These calculated values have been blurred a little, so none is exact

When Mg on Si's site next to P on C's site in 4H-SiC (P63mc) is calculated with approximate HSE, the transition level above valence band (+2/+1) is 0.19 eV.
When Cuᵢ migration in garnet Y₃Al₅O₁₂ (charge state +2, unpaired electrons: 1) is calculated with approximate HSE, the migration barrier (along [1 -1 -1]) is 0.48 eV.
We ran approximate HSE on a manganese-for-gallium substitution neighboring the gallium vacancy (MnGa–VGa) in GaN and found that its binding energy (positive if they attract) (between neutral defects) is 0.3 eV.
When an iron-for-gallium substitution neighboring a zirconium-for-gallium substitution (FeGa–ZrGa) in monoclinic Ga₂O₃ is calculated with approximate HSE, the binding energy (positive if they attract) (between neutral defects) is 1.37 eV.
When a substitutional gallium atom neighboring a substitutional nitrogen atom (GaGe–NGe) in Ge is calculated with approximate HSE, the binding energy (positive if they attract) (Ga_Ge(-1) + N_Ge(0) → Ga_Ge–N_Ge(-1)) is 0.18 eV.
When a tin-for-indium substitution neighboring a tungsten-for-indium substitution (SnIn–WIn) in bixbyite In₂O₃ is calculated with approximate HSE, the binding energy (positive if they attract) (Sn_In(+1) + W_In(+3) + e⁻ → Sn_In–W_In(+3)) is -0.58 eV.
When Feᵢ migration in orthorhombic YF₃ (charge state 0, unpaired electrons: 2) is calculated with approximate r²SCAN (remark: The lowest form's or the saddle's largest moves, in the smaller cell and then in HSE06, add up to over 0.8 Å, so HSE06's value is less sure), the migration barrier (along [0 1 0]) is 0.26 eV.
When a niobium-for-tin substitution neighboring the tin vacancy (NbSn–VSn) in rutile SnO₂ (P4₂/mnm, no. 136) is calculated with approximate HSE (remark: the host may rearrange around Nb_Sn–v_Sn(0); Nb_Sn–v_Sn can rearrange into a lower defect; v_Sn(0) can rearrange into a lower defect; the host may rearrange around v_Sn(0); v_Sn can rearrange into a lower defect), the binding energy (positive if they attract) (between neutral defects) is 3.37 eV.
We ran approximate r²SCAN on Gaᵢ migration in MgO (charge state +3) and found that its migration barrier (in all three dimensions) is 1.08 eV.
When V_Ni-mediated Cu_Ni diffusion in orthorhombic NiSi is calculated with approximate r²SCAN, the migration barrier (along [0 1 0]) is 2.29 eV.
We ran approximate HSE on an oxygen–scandium divacancy (VO–VSc) in C-type Sc₂O₃ and found that its binding energy (positive if they attract) (v_O(0) + v_Sc(-3) → v_O–v_Sc(-3)) is 0.31 eV.
When Be on Ga's site next to a vacancy of Ga in zinc-blende GaSb (F-43m) is calculated with approximate HSE (remark: at or just beyond a band edge in HSE06), the transition level above valence band (-3/-4) is 0.5 eV.